Wherever a method is named below, the value is a machine-learned estimate of what it would give, not a calculation or measurement. Some random noise has been added.

For the sequential binding energy (energy with which the preformed neutral cluster holds one further neutral interstitial) for germanium (Ge) containing an interstitial ruthenium atom attached to a dopant-vacancy complex of composition Al2V, the ML-HSE value is 2.94 eV.
[ML-r²SCAN] The relaxed separation energy per unit area for an overlayer of Cu(111) on B-terminated ReB2(0001) (rhenium diboride structure) with 3.9e14 carbon atoms per square centimetre at the buried interface (remark: not checked against measurements) is about 1.89 J/m².
Next is Be on Ge's site next to interstitial O in diamond-cubic Ge (Fd-3m), where ML-HSE puts the pairing energy (positive = bound) for neutral pair from neutral constituents at 1.36 eV.
The entry for Al3Sc(111) on WSi2(001) (molybdenum disilicide structure) with boron at 1/3 monolayer coverage where the two meet (remark: not checked against measurements) records the ML-r²SCAN separation energy per unit area (after relaxation, impurity kept on the side that minimizes the energy) as 2.1 J/m².
Within ML-r2SCAN+rVV10, the relaxed separation work for the RuAl(110)/MgAl2O4(001) (spinel structure) junction incorporating 13.8 atoms/nm² of nitrogen (remark: this method failed a lab check: a work of adhesion's change between two substrates) comes to 0.28 J/m².
For reference, the ML-HSE binding energy (positive if they attract) (between neutral defects) for Ga on Ge's site next to interstitial Ta in diamond-cubic Ge (Fd-3m) is 1.70 eV.
